{"formula": "Mg2HgZn2Se5", "sg": "I-4m2", "xc": "ML-DD-r2SCANH with spin-orbit coupling", "DD-r²SCANH direct–fundamental gap difference Eg,dir − Eg [eV]": 0.000}